Estimates for ideal, clean interfaces

Crystal  Functional  Remark  Result
TmTl(111) [Pm-3m]/La(0001) [P6_3/mmc]  surrogate r2SCAN+rVV10  -  ideal work of separation (W_sep) 2.05 J/m²
I4/mcm Hf2Si(211) on R-3m KHoS2(0001)  surrogate r2SCAN+rVV10  this method failed a lab check: work of separation  ideal work of separation (W_sep) 0.32 J/m²
NbO(100) [Pm-3m]/Au(100) [Fm-3m]  surrogate r2SCAN+rVV10  -  ideal work of separation (W_sep) 3.27 J/m²
Li3Sb(110) [Fm-3m]/AlP(110) [F-43m]  surrogate r2SCAN+rVV10  -  ideal work of separation (W_sep) 0.92 J/m²
P63/m Ba4Ta2O9(0001) on R-3m NaScO2(0001)  surrogate r2SCAN+rVV10  -  ideal work of separation (W_sep) 1.51 J/m²
PtCoO2(11−20) (delafossite type)/Nb(110) interface  surrogate r2SCAN+rVV10  this method has passed no lab check, and failed one on pairs that react  separation work 4.14 J/m²
Pd2B(110) [Pnnm]/MgV2O6(10-1) [C2/m]  surrogate r2SCAN+rVV10  this method failed a lab check: work of separation  ideal work of separation (W_sep) 0.86 J/m²
Pm-3m ScPt(110) on Pm-3m ZrIr3(110)  surrogate r2SCAN+rVV10  -  ideal work of separation (W_sep) 4.35 J/m²
Fm-3m ScSe(100) on P63/mmc Cd(0001)  surrogate r2SCAN+rVV10  -  ideal work of separation (W_sep) 0.72 J/m²
In2O3(110) (bixbyite structure)/Ba(110) interface  surrogate r2SCAN+rVV10  this method failed a lab check: a work of adhesion's change between two substrates  separation work 2.45 J/m²
Co2MnGa(100) [Fm-3m]/WN(10-10) [P-6m2]  surrogate r2SCAN+rVV10  -  ideal work of separation (W_sep) 3.84 J/m²
MgB-terminated MgB2(10−14) (aluminium diboride type)/Ru(0001) interface  surrogate r2SCAN+rVV10  this method has passed no lab check, and failed one on pairs that react  separation work 3.57 J/m²